Output of a DFT surrogate for materials that may not exist (not first-principles results)

According to ML-r²SCAN, Ge$_3$MgO$_6$ (space group No. 149) has an estimated band gap of 3.36 eV.
According to ML-r²SCAN, the (302) surface of SrMgCdP2 (space group P21/c) has a surface energy of 0.66 J/m².
According to ML-HSE06, FLaS (space group No. 129) has an estimated band gap of 2.41 eV.
According to ML-r2SCAN+rVV10 with HSE06 band edges, the Bi$_2$Al$_4$O$_9$(100) [Pbam]/Na$_2$Se(110) [Fm$\bar{3}$m] interface, lattice match 2 has a valence offset (film less substrate) of -1.14 eV.